Estimates, from a fitted model

# ML-estimated refractive index n; ML-estimated band gap [electron volts]; ML-estimated volume per atom [Å³]; ML-estimated bulk modulus [GPa]
BaMgO6Ti2 2.28 3.5 11.74 125
Sc0.04Mn0.98Ga0.4Fe0.01Sn0.97B1.6O6 1.87 3.2 10.25 161
Zn0.97Mg0.014Fe0.01Co0.0012Ca0.0048CO3 1.79 4.9 9.50 129
AuKO8Y4 [Cmmm] 2.02 2.7 14.23 129
Ga2Ge3O12Sr3 1.80 4.7 12.76 124
O10SrTi3Y2 [C222] 2.29 3.3 12.03 163
Br2CaH4O2 1.68 6.1 15.29 22.7
Na6S2BrO8F 1.47 6.3 14.62 40.5